These notes report only estimates from a machine-learned model of what the named methods would give, not calculations or measurements. Some random noise has been added.

We consider a single Sc interstitial located at the silicon (100)/BaSi$_{6}$ boundary (remark: an idealized interface), for which the estimated r2SCAN interfacial segregation energy (energy at the preferred interface site, taking the semiconductor interior as zero) is -1.2 eV.
System: one B atom in an interstitial position sitting between the Nb$_{3}$Rh (relaxed from COD 1538197) film and the silicon (110) surface (remark: an idealized interface); functional: estimated r2SCAN; solute segregation energy (energy with the dopant at its preferred interface site less that with it in the semiconductor): about -3.0 eV.
Applied to the Cr interstitial at the interface that germanium (111) forms with nickel monosilicide (remark: an idealized interface), estimated r2SCAN gives the interface segregation energy (lowest-energy interface site minus semiconductor bulk site) as -2.7 eV.
Within the estimated r2SCAN approximation, the segregation energy per atom (most stable interface position minus a position inside the semiconductor) for an interface between tin and silicon (111) containing the Pt interstitial (remark: an idealized interface) takes the value -2.4 eV.
Density functional theory with estimated r2SCAN puts the minimum segregation energy (interface minus semiconductor interior, at the most favourable site) for the B_Ge substitutional defect placed at the a-Ho$_{0.7}$Si$_{0.3}$O$_{1.41}$N$_{0.16}$-on-germanium (100) interface (remark: an idealized interface; a learned potential made the glass) at -2.40 eV.
Our estimated r2SCAN estimate of the segregation energy (minimum dopant energy over interface sites minus its energy within the semiconductor) for substitutional As located at the silicon (111)/YGe (CrB type) boundary (remark: an idealized interface) is -1.3 eV.
Property: segregation energy; system: Ru at an interstitial site located at the SiGe (100)/a-Dy$_{2}$O$_{3}$ boundary (remark: an idealized interface; a learned potential made the glass); estimated r2SCAN value: about -0.26 eV.
Result for an extra B atom between lattice sites at the interface of silicon (100) with an overlayer of a-Al$_{2}$Hf$_{2}$O$_{7}$ (remark: an idealized interface; a learned potential made the glass), estimated r2SCAN level, segregation energy (final minus initial energy as the dopant leaves the semiconductor interior for the best interface site): -1.58 eV.
For a single F interstitial at the junction of vanadium disilicide and germanium (110) (remark: an idealized interface), we find the estimated r2SCAN segregation energy (minimum dopant energy over interface sites minus its energy within the semiconductor) to be -0.9 eV.
Estimated r2SCAN predicts the segregation energy (dopant energy at the best interface site minus that inside the semiconductor) for Ge substituting for Si located at the silicon (111)/magnesium boundary (remark: an idealized interface) to be -0.5 eV.
Checked the estimated r2SCAN segregation energy (final minus initial energy as the dopant leaves the semiconductor interior for the best interface site) for C on the Ge sublattice at the boundary between germanium (100) and a film of trivanadium silicide (A15) (remark: an idealized interface) and got -2.3 eV.
Estimated r2SCAN | Pd$_{2}$Ge on silicon (111) with a single Ti interstitial at the interface (remark: an idealized interface) | interfacial dopant segregation energy | about -1.25 eV
Estimated r2SCAN segregation energy (minimum dopant energy over interface sites minus its energy within the semiconductor) for a single Al atom replacing Ge located at the germanium (100)/aluminum boundary (remark: an idealized interface): -0.2 eV.
System: one Co atom in an interstitial position at the plane of contact between Ti$_{3}$Ga and silicon (111) (remark: an idealized interface); functional: estimated r2SCAN; dopant segregation energy (best interface site relative to the semiconductor interior, negative if the interface is preferred): about -2.9 eV.
Going by estimated r2SCAN, the best-site segregation energy (interface minus semiconductor interior) for an interface between a-Hf$_{0.9}$Si$_{0.1}$O$_{1.45}$N$_{0.36}$ and SiGe (100) containing Sb on a host lattice site (remark: an idealized interface; a learned potential made the glass) should be -0.5 eV.
Entry for one Pt atom in an interstitial position located at the silicon (111)/cobalt monosilicide (FeSi type) boundary (remark: an idealized interface): estimated r2SCAN segregation energy (energy change on moving the dopant from inside the semiconductor to its most stable interface site) = about -2.2 eV.
With exchange and correlation described by estimated r2SCAN, the interface segregation energy for the Zr$_{5}$Ge$_{3}$/silicon (100) heterointerface hosting one F atom in an interstitial position (remark: an idealized interface) is about -1.6 eV.
Checked the estimated r2SCAN segregation energy for the Ni_i defect sitting between the a-Zr$_{0.7}$La$_{0.3}$O$_{1.85}$ film and the silicon (100) surface (remark: an idealized interface; a learned potential made the glass) and got -0.1 eV.
